Properties predicted by machine learning for materials that may not exist (not calculations):

Crystal & Space group & Theory & Incompressibility [GPa] \\
\hline
Ba3As2 & P-3m1 & ML-DFT (r2SCAN) & 28.5 \\
Li$_{4}$Ti$_{3}$CrCo$_{3}$S$_{11}$ & P2$_{1}$3, No. 198 & ML-r²SCAN+rVV10 & 69 \\
TaRhIrZn & I-4m2 & ML-DFT (r2SCAN) & 255 \\
SrMg$_{3}$S$_{4}$ & I$\bar{4}$2m, No. 121 & ML-r²SCAN+rVV10 & 53 \\